Output of a DFT surrogate for known or invented materials (not simulated directly).

Calculations on a neutral C vacancy in HfTa4C3 (R-3m) (C-rich) with ML-r²SCAN yield a formation energy E_f of 2.44 eV. With ML-r²SCAN, we obtain for a neutral Sr vacancy in Sr5Ge3 (I4/mcm) (Sr-rich) a formation energy E_f of 1.58 eV. Calculations on a neutral vacancy on the nitrogen sublattice in Ti4N (C2/m) (N-rich) with ML-r²SCAN yield a formation energy E_f of 4.53 eV. Calculations on a neutral V vacancy in Ti3V5Te6Se4 (P63/mmc) (V-rich) with ML-r²SCAN yield a formation energy E_f of 0.99 eV. With ML-r²SCAN, we obtain for a neutral vacancy on the yttrium sublattice in Pd2RhY3 (P4/mmm) (Y-rich) a formation energy E_f of 2.57 eV. Calculations on a neutral vacancy on the lanthanum sublattice in AuLaO2 (P63/mmc) (La-rich) with ML-r²SCAN yield a formation energy E_f of 12.41 eV. Calculations on a neutral vacancy on the technetium sublattice in W2Tc15V (C2/m) (Tc-rich) with ML-r²SCAN yield a formation energy E_f of 2.17 eV. With ML-r²SCAN, we obtain for a neutral vacancy on the tin sublattice in Sn3NiY (I4mm) (Sn-rich) a formation energy E_f of 0.21 eV.